Estimates, from a fitted model

Columns: ML-estimated zero-frequency dielectric constant; ML-estimated enthalpy of formation [eV/atom]
NaTa₀.₁₄Nb₀.₈₆O₃: 50 -2.7
Na₀.₈₄Ag₁.₁₆MoO₄: 8.5 -1.6
SrPtV₂O₈: 10.2 -2.2
Rb₀.₀₅K₀.₉₅Ta₃Te₂O₁₂: 39.7 -2.4
Rh₃Al₂Nb₃O₁₅: 15.4 -2.4
YbOI: 11.3 -2.8
Tb3Ti4Nb3Zn2O22: 26.0 -3.2
FeNdSrO₄: 25.0 -2.9
NiH₆Cl₂O₃: 5.1 -1.0
Bi₄Sn₃O₁₂: 28.9 -1.6
CsEuCuO3: 13.2 -2.1
Na0.6Ca0.4Cd3As4O12: 9.6 -1.6
Mg₀.₇₈Fe₀.₂₂O: 11.4 -2.7
PtGd₂SrO₅ (P4/mbm, tetragonal): 22.8 -3.0
BaH₅Cl₀.₃Br₀.₇O₃: 7.9 -1.6
Ta₃Tm₂Pr₃Ba₆O₂₁: 31.8 -3.5
SrSiAg₂O₄: 11.4 -2.1
LuSmO₃: 23.1 -3.9
SrMnGe₂O₅.₄Se₀.₆: 10.0 -2.2
Rb0.95Na2Ag0.05BO3: 8.3 -2.2
TiTa₂MgO₈: 27.5 -3.2
Sr₄Sb₂O: 22.5 -1.7
BaNS₃: 9.7 -0.78
Cl3N: 3.88 0.09
AgTa0.9Nb0.1O3: 357 -2.2
La8Yb2Cu3O18: 24.1 -3.2
BaBrCl: 8.0 -2.8
PbSrZrO₄: 56 -2.9
Na5NdW4O16: 9.1 -2.4
Mo₀.₉₉Co₀.₀₁S₂: 12.4 -1.0
Ba₂Ho₀.₉₄Nd₀.₀₆NbCe₀.₀₁₈O₆.₀₄: 40.1 -3.4
Cu₄GdB₃O₁₀: 9.0 -2.0